Estimates, from a fitted model

For each compound: ML-estimated electrical resistivity [μΩ cm]; ML-estimated enthalpy of formation [eV atom⁻¹]; ML-estimated Debye temperature [kelvins]
RuCu is 17.9, 0.17, 392
PrAl2Co2 is 48.0, -0.45, 367
Ca4Ir2O is 80, -1.08, 251
Co5GeC2 [I4/mcm] is 73, -0.02, 439
HfMn5.99Ho0.01Sn6 is 130, -0.14, 315
Rb0.9Cs0.1 is 20.1, -0.03, 53.7
CoEuSn3 is 70, -0.45, 220
GdRh2.4Ir0.6P is 119, -0.96, 279
tetragonal Ga2BiSb0.94As0.06 [I-42d, No. 122] is 72, -0.13, 224
PtP is 52, -0.57, 266
Ce3HfC0.934N0.0238Hg0.0013 is 136, -0.34, 189
LaAl1.71Si0.29 is 85, -0.60, 356